Estimated by a model fitted to DFT

Crystal	Space group	Case	Functional	Remark	Result
monoclinic HfO2	P21/c	complex of a Br atom occupying an O site and substitutional W on the Hf sublattice	estimated HSE06	shallow levels aren't counted	+5/+3 level relative to the VBM 0.31 eV
low quartz (SiO2)	-	nearest-neighbour configuration of a single Al atom replacing Si and substitutional Li on the Si site	ML-predicted HSE06	shallow levels aren't counted	transition level above valence band (-1/-2) 3.27 eV
β-Ga2O3	C2/m	single Si atom replacing Ga as a nearest neighbour of substitutional K on the Ga site	ML-HSE06	shallow levels aren't counted	location of ε(0/-1) above the valence band edge 1.32 eV
cubic BN	-	Cl interstitial beside a Ge_B substitution	surrogate HSE06	shallow levels aren't counted	transition level above valence band (0/-2) 5.78 eV
bixbyite In2O3	-	nearest-neighbor pair of interstitial oxygen and scandium substituting for indium	ML-HSE06	shallow levels aren't counted	transition level above valence band (+1/0) 1.01 eV
rutile SnO2	-	nearest-neighbour pair of S on the O sublattice and Sc occupying one Sn site	ML-predicted HSE06	shallow levels aren't counted	transition level above valence band (+5/+3) 1.01 eV
4H-SiC	-	nearest-neighbor pair of a sodium atom at an interstitial site and a carbon atom occupying a silicon site	surrogate HSE06	shallow levels aren't counted	location of ε(+1/-1) above the valence band edge 2.97 eV
2H-MoS2	-	F_S-N_i pair	estimated HSE06	shallow levels aren't counted	E(0/-1) − E_VBM 1.13 eV
germanium	-	Cl_Ge substitutional defect and one H atom in an interstitial position side by side	ML-HSE06	shallow levels aren't counted	+2/+1 charge-state transition energy above the VBM 0.39 eV
rhombohedral LaAlO3	-	Ge_La-V_La complex	ML-HSE06	shallow levels aren't counted	thermodynamic 0/-1 level above the valence band 0.58 eV
α-SnO	-	Nb_Sn-Be_i pair	ML-predicted HSE06	shallow levels aren't counted	transition level above valence band (+3/+1) 0.57 eV
quartz-type GeO2	-	Mn_Ge-P_Ge pair	ML-HSE06	shallow levels aren't counted	transition level above valence band (+2/+1) 1.39 eV
wurtzite AlN	P63mc	As_N-C_N complex	ML-predicted HSE06	shallow levels aren't counted	(+1/0) level measured from the valence band maximum 1.9 eV
wurtzite BeO	-	Ga on Be's site next to interstitial Fe	ML-predicted HSE06	shallow levels aren't counted	transition level above valence band (+4/+3) 0.91 eV
zinc-blende InP	F-43m	complex of substitutional La on the In sublattice and a missing P atom	ML-estimated HSE06	shallow levels aren't counted	E(+3/+1) − E_VBM 0.17 eV
HfZrO4	Pc	complex of C at an O site and P on the Zr site, an ordered alloy	ML-estimated HSE06	shallow levels aren't counted	ε(-3/-5) above the valence band maximum 5.36 eV
zinc-blende SiGe	F-43m	Au on Si's site next to B on Ge's site, an ordered alloy	ML-estimated HSE06	shallow levels aren't counted	0/-1 ionization level above the VBM 0.19 eV
bulk 2H-WSe2	-	Li_i-Ni_i complex	ML-predicted HSE06	shallow levels aren't counted	+2/+1 charge-state transition energy above the VBM 0.34 eV
bixbyite Sc2O3	-	1NN complex of substitutional Ga on the Sc site with the La-on-Sc substitution	ML-predicted HSE06	shallow levels aren't counted	thermodynamic 0/-2 level above the valence band 5.29 eV
silicon	-	Pt on Si's site next to interstitial Fe	estimated HSE06	shallow levels aren't counted	ε(0/-1) above the valence band maximum 0.93 eV
rock-salt MgO	-	C on the O sublattice in the first coordination shell of a vacancy on the Mg sublattice	ML-predicted HSE06	shallow levels aren't counted	transition level above valence band (-2/-3) 4.86 eV
wurtzite GaN	-	complex of the N interstitial and Zr on the Ga sublattice at nearest-neighbour separation	estimated HSE06	shallow levels aren't counted	E(+2/+1) − E_VBM 0.91 eV
alpha-Al2O3	R-3c	oxygen vacancy beside a P_O substitution	estimated HSE06	shallow levels aren't counted	transition level above valence band (+1/0) 4.33 eV
β-Si3N4	P63/m	Nb on Si's site next to interstitial K	ML-HSE06	shallow levels aren't counted	transition level for 0/-2 relative to the VBM 4.82 eV
diamond	-	Be replacing a C atom next to a Li atom at an interstitial site	ML-HSE06	shallow levels aren't counted	+1/0 charge-state transition energy above the VBM 0.37 eV
zinc-blende AlAs	-	Ba on Al's site next to Se on As's site	surrogate HSE06	shallow levels aren't counted	transition level above valence band (+2/+1) 0.11 eV
monoclinic ZrO2	-	W on Zr's site next to interstitial N	ML-estimated HSE06	shallow levels aren't counted	energy of the +4/+3 transition above the valence band top 1.46 eV
hafnon, HfSiO4	-	Hf occupying one Si site next to one I atom in place of a host O atom	ML-HSE06	shallow levels aren't counted	transition level above valence band (+1/-1) 5.55 eV
wurtzite ZnO	P63mc	C on O's site next to Ga on O's site	ML-HSE06	shallow levels aren't counted	ε(+3/+2) − E_V 0.78 eV
cuprite Cu2O	-	chlorine substituting for oxygen next to a scandium atom occupying a copper site	surrogate HSE06	shallow levels aren't counted	+1/0 thermodynamic level (from VBM) 1.41 eV
CaF2	Fm-3m	single Co interstitial adjacent to Cl substituting for F	surrogate HSE06	shallow levels aren't counted	thermodynamic +1/0 level above the valence band 7.04 eV
zircon-type ZrSiO4	-	C_O-Cl_i complex	estimated HSE06	shallow levels aren't counted	position of the 0/-1 level above the VBM 3.64 eV